Learned estimates of DFT results for known or invented materials (not simulated directly)

When tetragonal Sr12Fe14O33 (I-4) is calculated with ML-r²SCAN+U, the heat of formation is -2.3 eV atom⁻¹.